The numbers that follow are not calculations or measurements: all are machine-learned estimates of what the specified method would give. Some random noise has been added.

The estimated r2SCAN result for the relaxed work of adhesion of an overlayer of Au (111) on CoSi (110) with 3/4 ML of Ti at the buried interface (remark: not checked against measurements) is 2.9 J/m².
For the interface between CuPd (110) and tetragonal zirconia-structured HfO2 (101) containing 3.3e14 atoms/cm² of F (remark: not checked against measurements), estimated r2SCAN gives the work of adhesion (energy per area to part the interface into relaxed surfaces, leaving the impurity where the energy is lower) as 0.9 J/m².
Turning to RuAl (110) on WB (112) with 0.67 ML of Cl between them (remark: not checked against measurements), the estimated r2SCAN impurity-modified work of separation amounts to 0.2 J/m².
When Pd (111) on Ta2C (01-12) with 0.86 ML of N trapped beneath the film (remark: not checked against measurements) is treated with estimated r2SCAN, the relaxed separation energy per unit area is 1.0 J/m².
System: the interface between Al (001) and Mo2C (110) containing 4.2 S atoms per square nanometre (remark: this method has passed no lab check, and failed one on pairs that react); functional: estimated r²SCAN+rVV10; relaxed adhesion energy (work per area to split the interface, minimized over which surface keeps the impurity): about 1.5 J/m².
Within the estimated r²SCAN+rVV10 approximation, the film-substrate work of separation (including relaxation, with the impurity remaining on the surface where it is more stable) for Cu (111)/B-ended ZrB2 (0001) with 0.17 ML of Cl between film and substrate (remark: this method has passed no lab check, and failed one on pairs that react) takes the value about 2.27 J/m².
[estimated r2SCAN] The interfacial work of separation (both surfaces relaxed, impurity retained by the one that binds it more strongly) for RuAl (110) on YOF (0001) with B at a coverage of 0.19 ML between them (remark: not checked against measurements) is about 0.36 J/m².
We consider the Ba (110)/VC (110) junction incorporating 8.3 F atoms per square nanometre (remark: not checked against measurements), for which the estimated r2SCAN work of separation is 1.7 J/m².
For the interfacial work of separation (both surfaces relaxed, impurity retained by the one that binds it more strongly) of the interface between La (111) and TaB (111) containing 4.9e14 atoms/cm² of N (remark: this method has passed no lab check, and failed one on pairs that react), estimated r²SCAN+rVV10 yields 2.8 J/m².
The relaxed interfacial work of separation obtained with estimated r²SCAN+rVV10 for the Ru (0001)/RuO2 (110) interface after the addition of 6.8 atoms/nm² of Cl (remark: this method has passed no lab check, and failed one on pairs that react) is 0.4 J/m².
As for the Al (111)/LaB6 (111) boundary decorated with 0.62 ML of F (remark: not checked against measurements), the film-substrate work of separation (including relaxation, with the impurity remaining on the surface where it is more stable) with estimated r2SCAN comes out at 0.3 J/m².
Note on the Os (0001)/B-ended ScB2 (0001) interface after the addition of Al at an areal density of 10.0 nm^-2 (remark: this method has passed no lab check, and failed one on pairs that react): interfacial work of separation with estimated r²SCAN+rVV10 is 4.3 J/m².
The estimated r²SCAN+rVV10 work of separation for NiGe (210) covered first with F at an areal density of 10.0 nm^-2 and then with Cr (110) (remark: this method has passed no lab check, and failed one on pairs that react) is about 0.81 J/m².
Next is a film of Os (0001) on WO3 (001) with 1.0e15 atoms/cm² of B at the interface (remark: not checked against measurements), where estimated r2SCAN puts the relaxed film-substrate work of separation at 1.2 J/m².
In estimated r2SCAN, the relaxed work of adhesion associated with Tl (0001) bonded to B-ended TaB2 (0001) with F impurities at 2.7e14 cm⁻² in between (remark: not checked against measurements) is about 0.9 J/m².
When the Al3Sc (111)/TiSi (001) interface after the addition of 5.7 B atoms per square nanometre (remark: this method has passed no lab check, and failed one on pairs that react) is treated with estimated r²SCAN+rVV10, the film-substrate work of separation (including relaxation, with the impurity remaining on the surface where it is more stable) is about 2.7 J/m².
Evaluating the relaxed film-substrate work of separation for Au (001) in contact with Ru-ended RuSi (111) across an interface containing a sheet density of 4.3e14 Mn atoms per cm² (remark: this method has passed no lab check, and failed one on pairs that react) with estimated r²SCAN+rVV10 gives 3.09 J/m².
Within estimated r²SCAN+rVV10, the relaxed separation work for the interface between Cr (110) and C-ended WC (0001) containing 7.5 atoms/nm² of N (remark: this method has passed no lab check, and failed one on pairs that react) comes to 4.7 J/m².
